Surrogate-model predictions

Fddd Ag2SO4(011) on Pnma BaH2(100)
functional: estimated r2SCAN+rVV10
work of interfacial separation: 1.56 J m⁻²

P-3m1 PdTe2(0001) on P63/mcm Sc5Si3(0001)
functional: estimated r2SCAN+rVV10
work of interfacial separation: 2.4 J m⁻²

orthorhombic PdGe(111)/cubic HfC(100)
functional: estimated r2SCAN+rVV10
work of interfacial separation: 1.9 J m⁻²

cubic LuMg(110)/bcc Mo(110)
functional: estimated r2SCAN+rVV10
work of interfacial separation: 3.48 J m⁻²

A15 Nb3Au(100)/stannite Ag2ZnSnS4(001)
functional: estimated r2SCAN+rVV10
remark: this method failed a lab check: work of separation
work of interfacial separation: 3.1 J m⁻²

monoclinic Sr2Ru3O10(100)/body-centered tetragonal In(101)
functional: estimated r2SCAN+rVV10
work of interfacial separation: 1.68 J m⁻²

fcc Ag(100)/cubic FeSi(100)
functional: estimated r2SCAN+rVV10
remark: this method failed a lab check: work of separation
work of interfacial separation: 2.42 J m⁻²

tetragonal BaNb7O9(001)/orthorhombic Nb2C(201)
functional: estimated r2SCAN+rVV10
work of interfacial separation: 2.71 J m⁻²

fcc Cu(111)/cubic ZrRh3(111)
functional: estimated r2SCAN+rVV10
work of interfacial separation: 3.76 J m⁻²

hexagonal MoN(10-10)/L12 ThRh3(100)
functional: estimated r2SCAN+rVV10
work of interfacial separation: 4.26 J m⁻²

cubic LaPt2(111)/hexagonal Tm(0001)
functional: estimated r2SCAN+rVV10
work of interfacial separation: 3.14 J m⁻²

Sc(0001) on TiO2-ended SrTiO3(001) (cubic perovskite structure)
functional: estimated r2SCAN+rVV10
remark: this method failed a lab check: a work of adhesion's change between two substrates
work of separation (WoS): 2.87 J m⁻²